Estimated by a model fitted to DFT

- ErNiSb (110) (F-43m)/CsAu (110) (Pm-3m) junction: surrogate r2SCAN+rVV10 W_sep 1.16 J m-2
- YAg (111) (Pm-3m)/ZrSi (001) (Cmcm) junction: surrogate r2SCAN+rVV10 W_sep 2.24 J m-2
- Ni₂B (110) (I4/mcm)/Pd₂Si (11-21) (P-62m) junction: surrogate r2SCAN+rVV10 W_sep 3.8 J m-2
- V₂AlC (0001) (P6₃/mmc)/Na₂Te (111) (Fm-3m) junction: surrogate r2SCAN+rVV10 (remark: this method failed a lab check: work of separation) W_sep 1.16 J m-2
- YbPd (111) (Pm-3m)/RuAl₂ (001) (Fddd) junction: surrogate r2SCAN+rVV10 (remark: this method failed a lab check: work of separation) W_sep 3.13 J m-2
- ZrGe₂ (021) (Cmcm)/PdTe (10-10) (P6₃/mmc) junction: surrogate r2SCAN+rVV10 W_sep 1.35 J m-2
- IrO₂ (110) (P4₂/mnm)/SnF₃ (100) (Fm-3m) junction: surrogate r2SCAN+rVV10 (remark: this method failed a lab check: work of separation) W_sep 1.14 J m-2
- PbS (100) (Fm-3m)/LiC (112) (Immm) junction: surrogate r2SCAN+rVV10 W_sep 0.59 J m-2
- Mo₃Si (110) (Pm-3n)/YSi₂ (10-10) (P6/mmm) junction: surrogate r2SCAN+rVV10 W_sep 4.76 J m-2
- Ti (0001) (P6₃/mmc)/Rb₂Se (111) (Fm-3m) junction: surrogate r2SCAN+rVV10 (remark: this method failed a lab check: work of separation) W_sep 0.71 J m-2
- R-3m Bi(0001) on R-3m RbHoS2(11-20): surrogate r2SCAN+rVV10 (remark: this method failed a lab check: work of separation) W_sep 0.37 J m-2
- Au (001) coating on VSi₂ (0001) (C40 structure): surrogate r2SCAN+rVV10 (remark: this method has passed no lab check, and failed one on pairs that react) W_sep 2.62 J m-2
- Pt₅Se₄ (001) (P2₁/c)/CaF₂ (110) (Fm-3m) junction: surrogate r2SCAN+rVV10 (remark: this method failed a lab check: work of separation) W_sep 0.41 J m-2
- TaSi₂ (0001) (P6₄22)/LaZn₅ (0001) (P6/mmm) junction: surrogate r2SCAN+rVV10 W_sep 3.04 J m-2
- Sb (0001) coating on OsO₂ (101) (rutile structure): surrogate r2SCAN+rVV10 (remark: this method has passed no lab check, and failed one on pairs that react) W_sep 0.88 J m-2
- Co (100) (Fm-3m)/KLaS₂ (10-14) (R-3m) junction: surrogate r2SCAN+rVV10 (remark: this method failed a lab check: work of separation) W_sep 1.21 J m-2
- NbRu (101) (P4/mmm)/Fe (100) (Im-3m) junction: surrogate r2SCAN+rVV10 W_sep 4.6 J m-2
- LiZnP (110) (F-43m)/ThO₂ (110) (Fm-3m) junction: surrogate r2SCAN+rVV10 W_sep 1.48 J m-2
- ScAl₃ (111) (Pm-3m)/YPt₃ (100) (Pm-3m) junction: surrogate r2SCAN+rVV10 W_sep 4.53 J m-2
- Nb (110) (Im-3m)/V₃Sb (111) (Pm-3n) junction: surrogate r2SCAN+rVV10 W_sep 4.12 J m-2
- NbGe₂ (0001) (P6₂22)/TaO₂ (100) (P4₂/mnm) junction: surrogate r2SCAN+rVV10 W_sep 1.49 J m-2
- P4mm BaTiO3(110) on P4mm PbTiO3(100): surrogate r2SCAN+rVV10 W_sep 1.58 J m-2
- ScB₁₂ (110) (Fm-3m)/CoSi₂ (110) (Fm-3m) junction: surrogate r2SCAN+rVV10 W_sep 4.02 J m-2
- K (110) coating on SnO₂ (110) (rutile structure): surrogate r2SCAN+rVV10 (remark: this method failed a lab check: a work of adhesion's change between two substrates) W_sep 1.47 J m-2
- Pnnm In4Te3(010) on Fm-3m SnTe(100): surrogate r2SCAN+rVV10 W_sep 0.27 J m-2
- Hf₂Ge (112) (I4/mcm)/CrB₄ (001) (Pnnm) junction: surrogate r2SCAN+rVV10 W_sep 4.53 J m-2
- R-3m Sr3P2O8(01-15) on Pmc21 AlGaN2(010) [wurtzite (10-10)]: surrogate r2SCAN+rVV10 W_sep 1.07 J m-2
- Li (110) (Im-3m)/Al (100) (Fm-3m) junction: surrogate r2SCAN+rVV10 W_sep 1.81 J m-2
- P63/m Nb3S4(10-10) on Fm-3m Ir2P(111): surrogate r2SCAN+rVV10 W_sep 2.05 J m-2
- Au(001) on Nb2C(0001) (anti-CdI2 structure): surrogate r2SCAN+rVV10 (remark: this method has passed no lab check, and failed one on pairs that react) W_sep 4.22 J m-2
- TiW (110) (Fd-3m) [bcc (110)]/PrH₂ (110) (Fm-3m) junction: surrogate r2SCAN+rVV10 W_sep 2.21 J m-2
- CuS₂ (110) (Pa-3)/ZnO (11-20) (P6₃mc) junction: surrogate r2SCAN+rVV10 (remark: this method failed a lab check: work of separation) W_sep 0.7 J m-2